Crystal	Space group	System	Method	Remark	Result
rhombohedral Ga2O3(0001)/ZrS3(001) heterointerface	-	-	ML-r2SCAN+rVV10 with HSE06 band edges	-	valence band step from ZrS3 to Ga2O3 -0.18 eV
C26H38N2	P-1, #2	N-site vacancy (V_N)	ML-r2SCAN with HSE06 band edges	further charges may be stable	transition level ε(1+/0) measured from the VBM 0.74 eV
Tl2Ag2NpS4	C2/m, #12	-	ML-r2SCAN+rVV10	-	αV/3 at 300 K 17.8 10⁻⁶/K
amorphous SiO2/HfO2 with an oxide layer of 50% Al and 50% Pr	-	-	ML-r²SCAN	a learned potential made the glass; this method failed a lab check; the HfO2 is largely crystalline	Vth shift -0.328 V
NiHg2Te3	P-3m1, #164	-	ML-r2SCAN+rVV10	-	formation energy from the elements -0.07 eV atom⁻¹
Rb3BAs2	C2/c, #15	Rb interstitial (Rb_i)	ML-r2SCAN+rVV10 with HSE06 band edges	further charges may be stable	transition level ε(1+/0) measured from the VBM 1.89 eV
Nb(100)/single-layer Sb2Te3 contact	-	-	ML-r2SCAN+rVV10	-	unrelaxed W_sep 4.68 J m⁻²
MgZnPtO4	Imma, #74	at 300 K	ML-r²SCAN	-	lattice thermal conductivity κ_pure of isotopically pure material 35 W/m·K
Zr3RhIr2Al3	P-62m, #189	(10-10) surface plane	ML-r²SCAN	-	workfunction 3.76 eV
amorphous Ge19Te7Se74 (at.%)	-	-	ML-r²SCAN	a learned potential made the glass	εs 9.0
YRh2/ZnS(001)	-	-	ML-r2SCAN with HSE06 band edges	this method failed a lab check	barrier height ΦBn 0.82 eV
Pmmm KAuO2(010) on P-3m1 HfS2(0001)	-	-	ML-r2SCAN+rVV10 with HSE06 band edges	-	valence band step from HfS2 to KAuO2 0.64 eV